Estimates, from a fitted model

Columns: ML-estimated formation enthalpy [eV/atom]; ML-estimated mean atomic volume [Å³]; ML-estimated coefficient of thermal conductivity [W m⁻¹ K⁻¹]; ML-estimated maximum zone-centre phonon frequency [cm^-1]; ML-estimated Debye temperature θ_D [kelvin]
Cs3B2As3: -0.34 33.5 1.6 1038 131
AgSmF4: -3.23 14.49 1.3 424 278
PbFe3: 0.17 14.79 9 247 256
N2S: 0.67 16.83 6.7 1767 209
K2PdI4: -1.09 41.8 0.9 209 119
MnFe2: -0.02 12.10 18 311 442
LiEu3: -0.08 41.4 3.3 167 126
Cu4Ni3: -0.01 11.37 120 290 389
WCl4: -0.94 24.2 3.7 434 163
NaCl-type TmP: -1.73 21.8 10 237 344
AlGe2: -0.05 19.42 31 312 320
Dy2Hf2Te7: -1.23 30.1 0.77 188 178
TaLiP2O4: -2.15 14.77 3.4 945 344
MgSb3: -0.20 29.0 4.9 216 196
DyTeCl: -2.00 30.7 1.7 225 187
Cs3TeH: -0.86 41.6 0.66 567 115
P-62c SrBa3O4: -2.89 20.1 1.4 303 298
NaClF4: -1.46 14.75 1.1 670 228
TbH3Cl4: -1.50 18.74 1.5 1583 215
TmMn2: -0.14 17.17 4.5 262 297
Li6Yb: 0.00 24.2 37 338 220
Cs3H10BrN4: -0.58 15.96 0.9 3024 196
Tb3PO7: -3.62 12.92 1.9 1016 427
FeCo0.8372Rh0.0728: -0.11 11.79 110 302 459